# Neural-network predictions for real and hypothetical materials

With ML-DFT-r2SCAN, we obtain for the (100) surface of Ti3PdIn2 in P4/mmm a work function φ of 4.0 eV. With ML-DFT-r2SCAN, we obtain for the (0001) surface of TiRhIr in P63/mmc a work function φ of 4.4 eV.